Approximate values from a learned model for materials that may not exist

We ran ML-r²SCAN+rVV10 on Al₅Sb₄P (space group P2₁) and found that its effective hole mass for density of states calculations is 0.96 m0.
We ran ML-r2SCAN on CuMg₂InSe₄ (space group Cm) and found that its effective hole mass for density of states calculations is 2.44 m0.
When Sr₂ScNb₃O₁₁ (space group P2₁/c) is calculated with ML-r2SCAN, the effective hole mass for density of states calculations is 9.4 m0.
When Ba2MnTe3 (space group Cmcm) is calculated with ML-r²SCAN+rVV10, the effective hole mass for density of states calculations is 2.52 m0.
When In₃P₄ (space group C2) is calculated with ML-r²SCAN+rVV10, the effective hole mass for density of states calculations is 1.37 m0.
When FrNb(PO₄)₂ (space group C2/m) is calculated with ML-r2SCAN, the effective hole mass for density of states calculations is 8.6 m0.
When Sb15H18N2O5 (space group P-1) is calculated with ML-r²SCAN+rVV10, the effective hole mass for density of states calculations is 1.89 m0.
We ran ML-r²SCAN+rVV10 on BaCaMnSe₃ (space group Pnma) and found that its effective hole mass for density of states calculations is 3.33 m0.
We ran ML-r²SCAN+rVV10 on Rb₅Se₂Cl (space group I4/mcm) and found that its effective hole mass for density of states calculations is 7.4 m0.
We ran ML-r²SCAN+U on Li₃Sr₂MoO₆ (space group P3₁) and found that its effective hole mass for density of states calculations is 12.6 m0.
We ran ML-r2SCAN on SrO2 (space group P21/c) and found that its effective hole mass for density of states calculations is 6.8 m0.
When MgCr2In2CuO11 (space group Amm2) is calculated with ML-r2SCAN, the effective hole mass for density of states calculations is 6.1 m0.
We ran ML-r²SCAN+U on Mg₂Mn₂Nb₂O₉ (space group P3̄c1) and found that its effective hole mass for density of states calculations is 8.8 m0.
We ran ML-r²SCAN+rVV10 on Gd₂O₂IF (space group P4mm) and found that its effective hole mass for density of states calculations is 3.73 m0.
When AgNaTlF₅ (space group C2/c) is calculated with ML-r2SCAN, the effective hole mass for density of states calculations is 16.0 m0.
We ran ML-r²SCAN+rVV10 on C12H14Cl4AgF2N2 (space group P21/c) and found that its effective hole mass for density of states calculations is 6.4 m0.
When YAtBr₂ (space group Cmcm) is calculated with ML-r²SCAN+rVV10, the effective hole mass for density of states calculations is 1.37 m0.
When Cs₂NaAs (space group P6₃/mmc) is calculated with ML-r²SCAN+rVV10, the effective hole mass for density of states calculations is 7.2 m0.
We ran ML-r²SCAN+rVV10 on C₂H₁₄N₂Nd₂O₁₆S₄ (space group P2₁/c) and found that its effective hole mass for density of states calculations is 12.7 m0.
We ran ML-r²SCAN+U on NaLa₄CoO₈ (space group Cmmm) and found that its effective hole mass for density of states calculations is 9.5 m0.
When Li₂Mg₂Si₃O₉ (space group Pnma) is calculated with ML-r2SCAN, the effective hole mass for density of states calculations is 9.3 m0.
We ran ML-r²SCAN+rVV10 on Zn(NH₃)₂(NH₂)Br (space group P2₁/c) and found that its effective hole mass for density of states calculations is 6.3 m0.
We ran ML-r2SCAN on Na₉Ho₈F₃₃ (space group P1) and found that its effective hole mass for density of states calculations is 16.7 m0.
When C₅H₆N₂S (space group C2/c) is calculated with ML-r²SCAN+rVV10, the effective hole mass for density of states calculations is 6.3 m0.
We ran ML-r²SCAN+rVV10 on BaThCl₆ (space group C2/c) and found that its effective hole mass for density of states calculations is 4.9 m0.
When CaAg2PdF6 (space group P21/c) is calculated with ML-r2SCAN, the effective hole mass for density of states calculations is 9.4 m0.
When Fr₆AuBr₅ (space group C2/m) is calculated with ML-r²SCAN+rVV10, the effective hole mass for density of states calculations is 12.2 m0.
When LiHgCl6 (space group P-1) is calculated with ML-r²SCAN+rVV10, the effective hole mass for density of states calculations is 6.7 m0.
We ran ML-r²SCAN+rVV10 on HfGeSe₃ (space group Pnma) and found that its effective hole mass for density of states calculations is 1.52 m0.
We ran ML-r²SCAN+U on Sr₂PbPdO₆ (space group R3̄) and found that its effective hole mass for density of states calculations is 4.5 m0.
We ran ML-r2SCAN on NiHgO₂ (space group P6₃/mmc) and found that its effective hole mass for density of states calculations is 5.9 m0.
We ran ML-r2SCAN on RbMgPO4 (space group R-3m) and found that its effective hole mass for density of states calculations is 6.6 m0.